Predictions of a model fitted to DFT for materials that may not exist (not first-principles results)

According to ML-r2SCAN+rVV10, the AgMg(110)–Y2SiO5(001) (X2 oxyorthosilicate type) interface (remark: this method failed a lab check) has a work of separation of 1.10 J/m².
According to ML-r2SCAN+rVV10, the Cd(0001)–Ta2C(01−12) (anti-CdI2 type) interface (remark: this method failed a lab check) has a work of separation of 2.52 J/m².
According to ML-r2SCAN+rVV10, the Pt(001)–Y2O3(110) (bixbyite type) interface (remark: this method failed a lab check) has a work of separation of 1.76 J/m².
At the ML-r2SCAN+rVV10 level, Ce(001) on TiO2(101) (anatase structure) (remark: this method failed a lab check) shows a work of separation of 2.06 J/m².